Surrogate-model predictions

Q: What does estimated r²SCAN+rVV10 give for a film of TiRu(110) (Pm3̄m) on HgCdTe₂(112) (P4̄m2) [zincblende (110)] (remark: this method failed a lab check: work of separation)?
A: The work of separation (WoS) is 2 J/m².

Q: What does estimated r²SCAN+rVV10 give for a film of Ti(0001) (P6₃/mmc) on AgAlSe₂(103) (I4̄2d) (remark: this method failed a lab check: work of separation)?
A: The work of separation (WoS) is 2.8 J/m².

Task: estimate the estimated r²SCAN+rVV10 result for a film of AgScO₂(011̄2) (R3̄m) on BaTiF₆(101̄0) (R3̄m).
Answer: work of separation (WoS) 0.7 J/m²

Q: What does estimated r²SCAN+rVV10 give for Fm-3m NaCl(100) on P42/nmc ZrO2(100)?
A: The work of separation (WoS) is 0.5 J/m².

Q: What does estimated r²SCAN+rVV10 give for a film of CoAl(100) (Pm3̄m) on Ag₂ZnSnS₄(103) (I4̄2m) (remark: this method failed a lab check: work of separation)?
A: The work of separation (WoS) is 3.5 J/m².

Q: What does estimated r²SCAN+rVV10 give for C2/m NbTe2(20-1) on Pm-3m NdHg(111)?
A: The work of separation (WoS) is 1.5 J/m².

Task: estimate the estimated r²SCAN+rVV10 result for a film of BaH₂(100) (Pnma) on NaCl(100) (Fm3̄m).
Answer: work of separation (WoS) 0.7 J/m²

Task: estimate the estimated r²SCAN+rVV10 result for Ni(111) on MgCO3(10−14) (calcite structure) (remark: this method failed a lab check: a work of adhesion's change between two substrates).
Answer: interfacial cleavage energy 0.7 J/m²

Q: What does estimated r²SCAN+rVV10 give for a film of Nb₅Se₄(100) (I4/m) on Co₂MnSi(110) (Fm3̄m)?
A: The work of separation (WoS) is 1.2 J/m².

Task: estimate the estimated r²SCAN+rVV10 result for the NiAl(110)/B-type pentoxide-structured Nb₂O₅(111) interface (remark: this method failed a lab check: a work of adhesion's change between two substrates).
Answer: interfacial cleavage energy 1.1 J/m²

Q: What does estimated r²SCAN+rVV10 give for a film of SrCl₂(111) (Fm3̄m) on Zn₂PN₃(100) (Cmc2₁)?
A: The work of separation (WoS) is 0.3 J/m².

Q: What does estimated r²SCAN+rVV10 give for Fm-3m HfC(100) on I41/a CaWO4(001) (remark: this method failed a lab check: work of separation)?
A: The work of separation (WoS) is 1.4 J/m².

Task: estimate the estimated r²SCAN+rVV10 result for a film of Sr(0001) (P6₃/mmc) on CuAl₂(101) (I4/mcm).
Answer: work of separation (WoS) 1.7 J/m²

Task: estimate the estimated r²SCAN+rVV10 result for a film of ScGe(111) (Cmcm) on SrPd₂(110) (Fd3̄m).
Answer: work of separation (WoS) 2.3 J/m²

Task: estimate the estimated r²SCAN+rVV10 result for a film of Ti(101̄0) (P6₃/mmc) on PbF₂(111) (Fm3̄m) (remark: this method failed a lab check: work of separation).
Answer: work of separation (WoS) 2.6 J/m²

Q: What does estimated r²SCAN+rVV10 give for a film of Zr₃AlN(001) (Cmcm) on PdCoO₂(011̄2) (R3̄m)?
A: The work of separation (WoS) is 3.5 J/m².

Task: estimate the estimated r²SCAN+rVV10 result for the Pt(111)/fluorite-structured CoSi₂(111) interface (remark: this method has passed no lab check, and failed one on pairs that react).
Answer: interfacial cleavage energy 4.4 J/m²

Q: What does estimated r²SCAN+rVV10 give for a film of Ag(100) (Fm3̄m) on FeCo(110) (Pm3̄m)?
A: The work of separation (WoS) is 2.8 J/m².

Task: estimate the estimated r²SCAN+rVV10 result for I41md TaAs(001) on P213 PtAl(100).
Answer: work of separation (WoS) 4.1 J/m²

Task: estimate the estimated r²SCAN+rVV10 result for a film of Hf(101̄1) (P6₃/mmc) on LuPd(111) (Pm3̄m).
Answer: work of separation (WoS) 3.1 J/m²

Task: estimate the estimated r²SCAN+rVV10 result for a film of TaB₂(101̄1) (P6/mmm) on MgRh₂O₄(110) (Fd3̄m) (remark: this method failed a lab check: work of separation).
Answer: work of separation (WoS) 3.2 J/m²

Task: estimate the estimated r²SCAN+rVV10 result for a film of Cu(111) (Fm3̄m) on ThN(100) (Fm3̄m).
Answer: work of separation (WoS) 2.4 J/m²

Task: estimate the estimated r²SCAN+rVV10 result for a film of BaTiO₃(112̄0) (R3m) on AlAs(110) (F4̄3m).
Answer: work of separation (WoS) 1.6 J/m²

Q: What does estimated r²SCAN+rVV10 give for a film of V₂GaC(101̄0) (P6₃/mmc) on NbN(100) (Fm3̄m)?
A: The work of separation (WoS) is 1.4 J/m².

Task: estimate the estimated r²SCAN+rVV10 result for a film of Fe₃Al(111) (Fm3̄m) on PtS(100) (P4₂/mmc) (remark: this method failed a lab check: work of separation).
Answer: work of separation (WoS) 3.1 J/m²

Task: estimate the estimated r²SCAN+rVV10 result for a film of Mo(110) (Im3̄m) on HfS₃(001) (P2₁/m) (remark: this method failed a lab check: work of separation).
Answer: work of separation (WoS) 3 J/m²

Task: estimate the estimated r²SCAN+rVV10 result for a film of Mg(101̄0) (P6₃/mmc) on YB₁₂(111) (Fm3̄m).
Answer: work of separation (WoS) 3.9 J/m²

Task: estimate the estimated r²SCAN+rVV10 result for a film of LiZn(110) (Fd3̄m) on LiTl(100) (Pm3̄m).
Answer: work of separation (WoS) 1.4 J/m²

Task: estimate the estimated r²SCAN+rVV10 result for the Ir(111)/Zr-terminated aluminium diboride-structured ZrB₂(0001) interface (remark: this method has passed no lab check, and failed one on pairs that react).
Answer: interfacial cleavage energy 5.9 J/m²

Q: What does estimated r²SCAN+rVV10 give for Cmcm NbB(001) on Fm-3m DyH2(111)?
A: The work of separation (WoS) is 2.5 J/m².

Q: What does estimated r²SCAN+rVV10 give for I4/m Nb4N5(100) on F-43m InSb(100) (remark: this method failed a lab check: work of separation)?
A: The work of separation (WoS) is 1.2 J/m².

Q: What does estimated r²SCAN+rVV10 give for a film of Nb₅Se₄(110) (I4/m) on KCuO₂(010) (Cmcm) (remark: this method failed a lab check: work of separation)?
A: The work of separation (WoS) is 0.2 J/m².